At the ML-r2SCAN level, B4 C2 La1 Mg1 Y2 in P4/mmm, #123 shows a rigidity modulus of 74 GPa.
At the ML-r2SCAN+rVV10 on a learned potential's paths level, diffusion of interstitial Se in ordered Cs$_{0.5}$K$_{1.5}$Se in Pmc2$_{1}$, #26 (path: the easiest) shows a migration barrier of 0.5 eV.
According to ML-r2SCAN, H2 Pd1 Rb1 in Cmcm, #63 has a rigidity modulus of 11 GPa.
At the ML-r2SCAN level, K2 O4 Se1 in Pnma, #62 shows an electron effective mass of 0.6 m₀.
According to ML-HSE06, Er2OF3 in C2/m (remark: 4f levels left out) has an estimated band gap E$_{g}$ of 2.0 eV.
According to ML-r2SCAN+U, O6 Sc2 Y1 in Amm2, #38 has an electron effective mass of 3 m₀.
At the ML-r2SCAN+rVV10 level, ZnTiO$_{3}$(10$\bar{1}$4) with a NiAl(110) overlayer (remark: this method failed a lab check) shows an interfacial cleavage energy of 1.2 J m-2.
According to ML-r2SCAN, In3 K2 Na2 O8 Sc1 in R$\bar{3}$m, #166 has an enthalpy of formation of -2.1 eV/atom.
According to ML-r2SCAN+rVV10 with HSE06 band edges, a CaS(100)/Gd$_{3}$GaO$_{6}$(110) junction (remark: 4f levels left out) has a valence band lineup (CaS measured from Gd$_{3}$GaO$_{6}$) of 1.5 eV.
According to ML-HSE06, SiTiTaO$_{x}$N$_{y}$ glass (Si:Ti:Ta = 67:17:16, O:N = 81:19) (remark: a learned potential made the glass) has an estimated band gap E$_{g}$ including band-tail states of 3.4 eV.
According to ML-r2SCAN with HSE06 band edges, ZrBi on 3C-SiC(110) (remark: this method failed a lab check) has a Schottky barrier Φ$_{n}$ of 0.4 eV.
At the ML model of a learned potential level, Si$_{0.67}$La$_{0.24}$Ti$_{0.09}$O$_{1.88}$ glass shows a ρ$_{mass}$ of 3.3 g cm⁻³.